Q: What does ML-r2SCAN+rVV10 give for Li5B2 (C2/c, #15)?
A: The estimated energy band gap is 0.00 eV.

Task: estimate the ML-r2SCAN result for Li14Ti7Ag2O15F8 (Pmm2, #25).
Answer: estimated energy band gap 0.00 eV

Q: What does ML-r2SCAN give for NaCaLaSi6 (P1, #1)?
A: The estimated energy band gap is 0.09 eV.

Q: What does ML-r2SCAN give for TiIr2As2 (C2/c, #15)?
A: The estimated energy band gap is 0.00 eV.

Task: estimate the ML-r2SCAN result for Mg3PtZn (Pmmn, #59).
Answer: estimated energy band gap 0.00 eV

Q: What does ML-r2SCAN give for Hf3WN6 (P2/m)?
A: The estimated energy band gap is 1.08 eV.

Task: estimate the ML-r2SCAN result for Sn8Ca2Bi (C2/m, #12).
Answer: estimated energy band gap 0.00 eV

Q: What does ML-r2SCAN give for Ti3Pt5 (Ibam)?
A: The estimated energy band gap is 0.00 eV.

Task: estimate the ML-r2SCAN result for Sc3Ni8Ge (P-62m, #189).
Answer: estimated energy band gap 0.00 eV

Task: estimate the ML-r2SCAN result for Ti33Ga2Si13 (F222).
Answer: estimated energy band gap 0.00 eV

Task: estimate the ML-r2SCAN result for Ta6NbCo5 (Immm, #71).
Answer: estimated energy band gap 0.00 eV

Q: What does ML-r2SCAN give for Al2TaO5 (R-3m, #166)?
A: The estimated energy band gap is 0.14 eV.